# A fitted model's guesses for possibly hypothetical materials (not calculations)

Calculations on ErPoBr in C2/m with ML-r2SCAN+rVV10 yield a mean electron effective mass of 0.6 electron masses.